Neural-network predictions for possibly hypothetical materials (not calculations)

ML-r²SCAN gives Y5ZnIn6 (space group Immm) a plasma energy of 3.52 eV.

ML-r²SCAN gives LaPdIn4 (space group Cmcm) a plasma energy of 4.11 eV.